Q: What does ML-r2SCAN give for orthorhombic Ag3PS4 [Pmn21] (temp. 300 K)?
A: The lattice thermal conductivity κ_pure of isotopically pure material is 0.40 W/m-K.

Q: What does ML-r2SCAN give for Pr2Si2O7 [P21/c] (temperature: 300)?
A: The κ_L (avg., isotopically pure, 300 K, r2SCAN-BTE) is 1.58 W/m-K.

Task: estimate the ML-r2SCAN+U result for Na2BaCoV2O8 [C2] (at 300 K).
Answer: lattice thermal conductivity κ_pure of isotopically pure material 1.37 W/m-K

Q: What does ML-r2SCAN give for orthorhombic Ga2GeO5 [Cmcm] (temp. 300 K)?
A: The lattice thermal conductivity κ_pure of isotopically pure material is 4.1 W/m-K.

Q: What does ML-r2SCAN+U give for trigonal Mg2MnF6 [P-31m] (temp. 300 K)?
A: The lattice thermal conductivity κ_pure of isotopically pure material is 8.3 W/m-K.

Task: estimate the ML-r2SCAN result for monoclinic C17H13N [C2/c] (temp. 300 K).
Answer: lattice thermal conductivity κ_pure of isotopically pure material 1.57 W/m-K

Q: What does ML-r2SCAN give for triclinic Pm4Hf3Cd6Si3O24 [P1] (temp. 300 K)?
A: The lattice thermal conductivity κ_pure of isotopically pure material is 1.41 W/m-K.

Task: estimate the ML-r2SCAN+rVV10 result for trigonal PtMnS4 [P-3m1] (temperature: 300).
Answer: κ_L (avg., isotopically pure, 300 K, r2SCAN-BTE) 50 W/m-K

Q: What does ML-r2SCAN+rVV10 give for trigonal CsRbNaSb [P-3m1] (temperature: 300)?
A: The κ_L (avg., isotopically pure, 300 K, r2SCAN-BTE) is 0.69 W/m-K.

Task: estimate the ML-r2SCAN result for rhombohedral YIn3S6 [R3].
Answer: κ_L (avg., isotopically pure, 300 K, r2SCAN-BTE) 2.47 W/m-K

Task: estimate the ML-r2SCAN result for Fr2Cd(SeO3)2 [R-3m] (temperature: 300).
Answer: κ_L (avg., isotopically pure, 300 K, r2SCAN-BTE) 1.19 W/m-K

Q: What does ML-r2SCAN give for tetragonal Ba2BeGe2OS6 [P-421m] (temp. 300 K)?
A: The lattice thermal conductivity κ_pure of isotopically pure material is 2.55 W/m-K.

Q: What does ML-r2SCAN+rVV10 give for orthorhombic Cu2InVSe4 [Ama2]?
A: The κ_L (avg., isotopically pure, 300 K, r2SCAN-BTE) is 0.69 W/m-K.

Task: estimate the ML-r2SCAN+rVV10 result for orthorhombic AlGeS3 [Fdd2] (temp. 300 K).
Answer: lattice thermal conductivity κ_pure of isotopically pure material 2.74 W/m-K

Q: What does ML-r2SCAN give for cubic Be4TeO7 [F-43m] (temp. 300 K)?
A: The lattice thermal conductivity κ_pure of isotopically pure material is 76 W/m-K.

Task: estimate the ML-r2SCAN+rVV10 result for tetragonal MgHgB3W3Se11 [I-42d].
Answer: κ_L (avg., isotopically pure, 300 K, r2SCAN-BTE) 2.65 W/m-K

Q: What does ML-r2SCAN give for orthorhombic CsFe2S3 [Cmcm] (temp. 300 K)?
A: The lattice thermal conductivity κ_pure of isotopically pure material is 2.06 W/m-K.

Task: estimate the ML-r2SCAN+rVV10 result for hexagonal Pr2O2Se [P63/mmc].
Answer: κ_L (avg., isotopically pure, 300 K, r2SCAN-BTE) 13.9 W/m-K

Q: What does ML-r2SCAN give for tetragonal Cu2GaScS4 [I-4]?
A: The κ_L (avg., isotopically pure, 300 K, r2SCAN-BTE) is 3.3 W/m-K.

Task: estimate the ML-r2SCAN result for tetragonal BInV2O8 [I-4m2] (temp. 300 K).
Answer: lattice thermal conductivity κ_pure of isotopically pure material 4.8 W/m-K

Q: What does ML-r2SCAN+rVV10 give for rhombohedral TlInSe2 [R-3m] (temp. 300 K)?
A: The lattice thermal conductivity κ_pure of isotopically pure material is 1.08 W/m-K.

Q: What does ML-r2SCAN give for Lu3ScO6 [R-3]?
A: The κ_L (avg., isotopically pure, 300 K, r2SCAN-BTE) is 13.2 W/m-K.

Q: What does ML-r2SCAN+rVV10 give for trigonal Y2BiCl9 [P3112] (temp. 300 K)?
A: The lattice thermal conductivity κ_pure of isotopically pure material is 0.57 W/m-K.

Q: What does ML-r2SCAN give for Be2SeS [P-4m2] (temperature: 300)?
A: The κ_L (avg., isotopically pure, 300 K, r2SCAN-BTE) is 103 W/m-K.